Surrogate-model predictions

Q: What does surrogate HSE06 give for interstitial vanadium complexed with a vacant O site in bixbyite indium oxide?
A: The binding energy (positive if they attract) (v_O(+2) + vanadium_i(+2) → v_O–vanadium_i(+4)) is -1.06 eV.

Task: estimate the ML-HSE06 result for Nb on Hf's site next to interstitial Cu in monoclinic HfO2 [P21/c].
Answer: binding energy (positive if they attract) (Fermi level at the host's own trapped hole's level) -0.8 eV